Neural-network predictions for real and hypothetical materials (not first-principles results)

[ML-HSE06] La12K4TeH2Cl17 (P1): predicted Eg = 0.03 eV
[ML-HSE06] Au2Se3 (P2_1/c): predicted Eg = 0.90 eV
[ML-HSE06] Ag2ThI6 (C2/m): predicted Eg = 3.16 eV
[ML-HSE06] HgCs2S (P4/ncc): predicted Eg = 2.08 eV
[ML-HSE06] Fe2Li2Sb2O9 (P-3c1): predicted Eg = 3.65 eV
[ML-HSE06] InScIr2Br6 (R-3): predicted Eg = 2.19 eV
[ML-HSE06] CuSn3O8 (P-1): predicted Eg = 1.78 eV
[ML-HSE06] Au3BiAl3KS8 (P1): predicted Eg = 2.48 eV
[ML-HSE06] TaBaNaSiO6 (F-43m): predicted Eg = 4.63 eV
[ML-HSE06] MoSc7N8 (P4/mmm): predicted Eg = 0.00 eV
[ML-HSE06 with spin-orbit coupling] AsSb (P63mc): predicted Eg = 0.00 eV
[ML-HSE06] WSb14O24 (P1): predicted Eg = 3.46 eV
[ML-HSE06] RhRaF6 (Pmn2_1): predicted Eg = 2.26 eV
[ML-HSE06] ScN2H6I3 (P-1): predicted Eg = 3.38 eV
[ML-HSE06] Tc2Tl3OCl10 (I4/mmm): predicted Eg = 1.45 eV
[ML-G0W0 with spin-orbit coupling] Hg3Cd3Nb2Ta2O16 (C2/c): predicted Eg = 3.28 eV
[ML-HSE06] Al5W5Au5S12O18 (P3): predicted Eg = 1.87 eV
[ML-HSE06] NaLiZnPO4 (C2221): predicted Eg = 4.28 eV
[ML-HSE06] Nb3HfFr2O9F3 (Amm2): predicted Eg = 3.78 eV
[ML-HSE06+D3] SiCuS3 (R-3): predicted Eg = 0.36 eV
[ML-HSE06] Sr5Sb8S17 (C2/c): predicted Eg = 2.16 eV
[ML-HSE06] C13H12N4O (P21): predicted Eg = 3.67 eV
[ML-HSE06] VCsOCl4 (C2): predicted Eg = 2.70 eV
[ML-HSE06] GaSiAsTe2 (Cc): predicted Eg = 1.06 eV
[ML-HSE06] ZrZn3S5 (Pmc2_1): predicted Eg = 1.55 eV
[ML-HSE06] Ni3VP4O16 (Pm): predicted Eg = 0.79 eV
[ML-HSE06] Cd3Ga3Si2Sb7S13 (C2/m): predicted Eg = 1.20 eV
[ML-HSE06] In4Zn9Mg3K4S20 (R3): predicted Eg = 2.93 eV
[ML-HSE06] ScRbTeSe (R3m): predicted Eg = 1.57 eV
[ML-HSE06] CuCe3GeS7 (P6_3): predicted Eg = 2.80 eV
[ML-HSE06] Rb3Sc2HSe2O11 (P-1): predicted Eg = 5.90 eV
[ML-HSE06] CdCaN4O12 (Cmm2): predicted Eg = 5.26 eV